These calculated values have been blurred a little, so none is exact.

We consider F on O's site next to Ge on Al's site in alpha-Al2O3 (R-3c), for which the approximate HSE06 complex binding energy (neutral defects, > 0 is attractive) is about 4.1 eV.
The interfacial segregation energy relative to bulk Al<sub>0.25</sub>Ga<sub>0.75</sub>N for In substituting for Al or Ga at the Al<sub>0.25</sub>Ga<sub>0.75</sub>N/GaN(0001) interface (0.71 × 10¹⁴ atoms per square centimeter), according to approximate r²SCAN, is 0.00 eV.
Going by approximate r²SCAN, the segregation energy at the most favorable site for Ir alloyed with Sb (T = 750 K) should be about -1.30 eV.
For Mn substituting for Al or Ga at the AlN/GaN(0001) interface (2.85 × 10¹⁴ atoms per square centimeter) (remark: a nearly equal site gives another shift), approximate HSE06 gives the interfacial segregation energy relative to bulk AlN as 0.12 eV.
Method: approximate r2SCAN (VASP, relaxed); property: electron Schottky barrier shift Δφ<sub>Bn</sub>; structure: substitutional Sn on Si site 1 of plane 5, with 4 Si nearest neighbors, in sample 1 of an amorphous Ti<sub>0.50</sub>Si<sub>0.50</sub> contact to Si; value: 0.21 eV.
Note on vanadium migration by the vacancy mechanism in Rh (Fm-3m, fcc, on Rh's site, paired with a vacancy of Rh): single-vacancy formation energy with approximate r²SCAN is 2.0 eV.
Here the E<sub>seg</sub> per defect for a (10-15) grain boundary in Ru with O in hole 1 is given by approximate r²SCAN as -2.2 eV.
For Bi replacing Ge or Si at the interface between Si<sub>0.75</sub>Ge<sub>0.25</sub> and the Si(110) substrate (1.19 × 10¹⁴ atoms per square centimeter) (remark: the alloy is an ordered stand-in), we find the approximate r²SCAN E<sub>seg</sub> (from bulk Si) to be 0.0 eV.
For diffusion of the Cr<sub>Mo</sub>-Va<sub>Mo</sub> complex in bcc Mo, the single-vacancy formation energy at the approximate r²SCAN level of theory is 3.30 eV.
The approximate r2SCAN+rVV10 ideal work of separation (W<sub>sep</sub>) for P6/mmm YSi<sub>2</sub>(11-20) deposited on P6<sub>3</sub>/m Ti<sub>3</sub>Se<sub>4</sub>(10-10) is 0.75 J m⁻².
The approximate HSE06 + SOC number for the E<sub>c</sub>(second layer) - E<sub>c</sub>(first layer) of GaSb/In<sub>0.75</sub>Al<sub>0.25</sub>As, coherently strained to (001)-oriented InAs is -0.53 eV.
The complex binding energy (neutral defects, > 0 is attractive) for a Si-on-In substitution next to a Si-on-In substitution (Si<sub>In</sub>–Si<sub>In</sub>) in bixbyite In<sub>2</sub>O<sub>3</sub> (Ia-3), according to approximate HSE06, is about 0.21 eV.
